The following values are all machine-learning estimates of the named functional's results, rather than calculations or measurements. Some random noise has been added.

Density functional theory with surrogate r2SCAN meta-GGA puts the best-site segregation energy for a single N atom replacing Ge at the junction of lanthanum (fcc) and germanium(111) (remark: an idealized interface) at -3.34 eV.
Q: What is the surrogate r2SCAN meta-GGA interfacial dopant segregation energy for interstitial vanadium at the boundary between germanium(100) and a film of Lu₅Si₃ (remark: an idealized interface)? A: about -3.25 eV.
Estimated interfacial segregation energy (energy at the preferred interface site, taking the semiconductor interior as zero) for a single Cr interstitial where Al₂Mg₂O₅ meets silicon(100) (remark: an idealized interface; a learned potential made the glass) (surrogate r2SCAN meta-GGA): about 0.2 eV.
If you need the interface segregation energy (lowest-energy interface site minus semiconductor bulk site) for Ge on a host lattice site at the silicon(100) face beneath a layer of SiO₁.₂₂N₀.₅₂ (remark: an idealized interface; a learned potential made the glass), surrogate r2SCAN meta-GGA gives about 0.1 eV.
Checked the surrogate r2SCAN meta-GGA minimum segregation energy (interface minus semiconductor interior, at the most favourable site) for Ga substituting for Si at the strontium (fcc)/SiGe(100) interface (remark: an idealized interface) and got -0.6 eV.
The surrogate r2SCAN meta-GGA functional places the solute segregation energy (energy with the dopant at its preferred interface site less that with it in the semiconductor) for an interstitial F atom at the plane of contact between cobalt disilicide and germanium(100) (remark: an idealized interface) at about -1.8 eV.
Applied to a single Ti interstitial in the interfacial region of rhodium silicide (FeSi type)/germanium(110) (remark: an idealized interface), surrogate r2SCAN meta-GGA gives the segregation energy as -2.5 eV.
When an interface between Dy₀.₆Hf₀.₄O₁.₇ and SiGe₃(001) containing a single Ga atom replacing Si (remark: an idealized interface; a learned potential made the glass) is treated with surrogate r2SCAN meta-GGA, the energy of segregation (dopant at the optimal interface site minus dopant in the semiconductor) is about -0.44 eV.
